{"formula": "Br impurity in Pd at T = 500 K", "xc": "ML-r²SCAN", "free energy of solute segregation to grain boundaries [eV]": -0.80}
{"formula": "Cr impurity in Ru at T = 800 K", "xc": "ML-r²SCAN", "free energy of solute segregation to grain boundaries [eV]": -0.18}
{"formula": "Sb impurity in Ti at T = 600 K", "xc": "ML-r²SCAN", "free energy of solute segregation to grain boundaries [eV]": -0.31}
{"formula": "N impurity in Ni at T = 450 K", "xc": "ML-r²SCAN", "free energy of solute segregation to grain boundaries [eV]": -0.91}
{"formula": "Se impurity in Ir at T = 500 K", "xc": "ML-r²SCAN", "free energy of solute segregation to grain boundaries [eV]": -1.44}
{"formula": "Ti in hcp Co at 500 K", "xc": "ML-r²SCAN", "free energy of solute segregation to grain boundaries [eV]": -0.32}
{"formula": "N impurity in Cu at T = 900 K", "xc": "ML-r²SCAN", "free energy of solute segregation to grain boundaries [eV]": -0.56}
{"formula": "S impurity in Cu at T = 650 K", "xc": "ML-r²SCAN", "free energy of solute segregation to grain boundaries [eV]": -0.97}
{"formula": "Bi in Cu at 500 K", "xc": "ML-r²SCAN", "free energy of solute segregation to grain boundaries [eV]": -1.04}
{"formula": "V impurity in Al at T = 900 K", "xc": "ML-r²SCAN", "free energy of solute segregation to grain boundaries [eV]": -0.21}
{"formula": "S impurity in Rh at T = 700 K", "xc": "ML-r²SCAN", "free energy of solute segregation to grain boundaries [eV]": -1.55}
{"formula": "V impurity in Pt at T = 650 K", "xc": "ML-r²SCAN", "free energy of solute segregation to grain boundaries [eV]": 0.01}
{"formula": "B in Al at 800 K", "xc": "ML-r²SCAN", "free energy of solute segregation to grain boundaries [eV]": -0.77}
{"formula": "Br impurity in Cu at T = 800 K", "xc": "ML-r²SCAN", "free energy of solute segregation to grain boundaries [eV]": -1.10}
{"formula": "Al impurity in Pd at T = 500 K", "xc": "ML-r²SCAN", "free energy of solute segregation to grain boundaries [eV]": -0.18}
{"formula": "Y impurity in Pt at T = 700 K", "xc": "ML-r²SCAN", "free energy of solute segregation to grain boundaries [eV]": -0.70}
{"formula": "Os impurity in Ni at T = 750 K", "xc": "ML-r²SCAN", "free energy of solute segregation to grain boundaries [eV]": -0.15}
{"formula": "B in Ni at 450 K", "xc": "ML-r²SCAN", "free energy of solute segregation to grain boundaries [eV]": -1.63}
{"formula": "Nb impurity in Co at T = 550 K", "xc": "ML-r²SCAN", "free energy of solute segregation to grain boundaries [eV]": -0.55}
{"formula": "In in Al at 800 K", "xc": "ML-r²SCAN", "free energy of solute segregation to grain boundaries [eV]": -0.50}
{"formula": "Sc impurity in Au at T = 850 K", "xc": "ML-r²SCAN", "free energy of solute segregation to grain boundaries [eV]": -0.14}
{"formula": "V impurity in Ir at T = 450 K", "xc": "ML-r²SCAN", "free energy of solute segregation to grain boundaries [eV]": -0.15}
{"formula": "F impurity in Al at T = 550 K", "xc": "ML-r²SCAN", "free energy of solute segregation to grain boundaries [eV]": -0.76}
{"formula": "Ir impurity in Au at T = 400 K", "xc": "ML-r²SCAN", "free energy of solute segregation to grain boundaries [eV]": -0.07}